Machine-learning estimates, not calculations

According to ML-predicted HSE06, the Ge_Si-H_i complex in 4H-SiC has a stabilization energy of the pair in Ge_Si(0) + H_i(+1) → Ge_Si–H_i(+1) of 0.14 eV.